{"formula": "Fm-3m BaO(100) deposited on P63mc ZnO(10-10)", "xc": "ML-r2SCAN+rVV10", "remark": "this method failed a lab check", "work of separation [J/m²]": 1.3}
{"formula": "P-3m1 SrZn2As2(10-11) deposited on P63/mmc Sc2O2S(0001)", "xc": "ML-r2SCAN+rVV10", "remark": "this method failed a lab check", "work of separation [J/m²]": 0.5}
{"formula": "I4/mmm In(101) deposited on P41212 TeO2(101)", "xc": "ML-r2SCAN+rVV10", "remark": "this method failed a lab check", "work of separation [J/m²]": 0.6}
{"formula": "P-3m1 PtTe2(0001) deposited on P-3m1 La2O2Se(0001)", "xc": "ML-r2SCAN+rVV10", "remark": "this method failed a lab check", "work of separation [J/m²]": 0.4}
{"formula": "Pnnm FeSe2(101) deposited on C2/c Rb2PaF7(11-1)", "xc": "ML-r2SCAN+rVV10", "remark": "this method failed a lab check", "work of separation [J/m²]": 0.3}
{"formula": "P63mc GaN(10-10) on Fm-3m SrTe(100)", "xc": "ML-r2SCAN+rVV10", "remark": "this method failed a lab check", "work of separation [J/m²]": 0.8}
{"formula": "Pnma CuSbS2(100) deposited on F-43m AlAs(110)", "xc": "ML-r2SCAN+rVV10", "remark": "this method failed a lab check", "work of separation [J/m²]": 0.7}
{"formula": "Pm-3m TmIn3(100) deposited on Fm-3m PbSe(110)", "xc": "ML-r2SCAN+rVV10", "remark": "this method failed a lab check", "work of separation [J/m²]": 1.2}
{"formula": "Fm-3m NdS(100) deposited on P63/mmc MoSe2(0001)", "xc": "ML-r2SCAN+rVV10", "remark": "this method failed a lab check", "work of separation [J/m²]": 0.8}
{"formula": "P-3m1 TiSe2(0001) deposited on P42/mnm SnO2(100)", "xc": "ML-r2SCAN+rVV10", "remark": "this method failed a lab check", "work of separation [J/m²]": 0.3}
{"formula": "P63/mmc Ti3Al(10-10) deposited on Fd-3m MgAl2O4(111)", "xc": "ML-r2SCAN+rVV10", "remark": "this method failed a lab check", "work of separation [J/m²]": 3.2}
{"formula": "Im-3m W(110) on Imma Zn2SnO4(010) [spinel (110)]", "xc": "ML-r2SCAN+rVV10", "remark": "this method failed a lab check", "work of separation [J/m²]": 3.4}
{"formula": "I4/mcm CuAl2(110) deposited on F-43m ZnTe(100)", "xc": "ML-r2SCAN+rVV10", "remark": "this method failed a lab check", "work of separation [J/m²]": 0.9}
{"formula": "R-3c IrF3(10-14) deposited on Fm-3m Au(110), coincidence cell 3", "xc": "ML-r2SCAN+rVV10", "remark": "this method failed a lab check", "work of separation [J/m²]": 1.9}
{"formula": "Pnnm CaBr2(100) on P63mc ZnO(10-10)", "xc": "ML-r2SCAN+rVV10", "remark": "this method failed a lab check", "work of separation [J/m²]": 0.7}
{"formula": "I4/mmm Ba2ZnN2(001) deposited on Fm-3m Rb2Te(111)", "xc": "ML-r2SCAN+rVV10", "remark": "this method failed a lab check", "work of separation [J/m²]": 0.3}
{"formula": "I4/mmm CaO2(001) deposited on Pnma Co2Si(100)", "xc": "ML-r2SCAN+rVV10", "remark": "this method failed a lab check", "work of separation [J/m²]": 4.5}
{"formula": "Pm-3m HoTl(111) deposited on P-62m Pd2Si(10-10)", "xc": "ML-r2SCAN+rVV10", "remark": "this method failed a lab check", "work of separation [J/m²]": 3.0}
{"formula": "P63/mmc Pm(0001) deposited on Fm-3m ZrO2(111), coincidence cell 2", "xc": "ML-r2SCAN+rVV10", "remark": "this method failed a lab check", "work of separation [J/m²]": 1.8}
{"formula": "Fm-3m ZrO2(110) on I-42d AgInTe2(001)", "xc": "ML-r2SCAN+rVV10", "remark": "this method failed a lab check", "work of separation [J/m²]": 0.5}
{"formula": "I4/mcm TiSb2(101) deposited on Fm-3m PtSn2(110)", "xc": "ML-r2SCAN+rVV10", "remark": "this method failed a lab check", "work of separation [J/m²]": 1.3}
{"formula": "Cmcm Hf3AlN(001) deposited on P4/mmm MnAl(001)", "xc": "ML-r2SCAN+rVV10", "remark": "this method failed a lab check", "work of separation [J/m²]": 3.4}
{"formula": "Pm-3m YMg(110) deposited on Pm-3m RuAl(110), coincidence cell 2", "xc": "ML-r2SCAN+rVV10", "remark": "this method failed a lab check", "work of separation [J/m²]": 3.4}
{"formula": "P4/mmm CoPt(101) deposited on P42/mnm CoGa3(111)", "xc": "ML-r2SCAN+rVV10", "remark": "this method failed a lab check", "work of separation [J/m²]": 3.3}